Estimates, from a fitted model

Columns: ML-estimated melting point [K]; ML-estimated highest phonon frequency [THz]; ML-estimated mean atomic volume [Å³]; ML-estimated shear modulus [GPa]
AgNb₂S₆Ti: 1500, 13, 18.5, 36.4
Hf₅Pt₆: 2300, 5.4, 17.9, 61
SeO: 500, 20, 18.8, 10.8
K₁₂As₄S₁₃: 870, 12, 29, 8.4
NbP₂ (niobium diphosphide): 1900, 14, 15.6, 118
NaBi₂: 700, 3.8, 31, 10.0
La₂Ge₃ (Cmce, no. 64): 1500, 6.5, 24, 35.4
GaP0.08As0.92: 1400, 10, 22, 47.0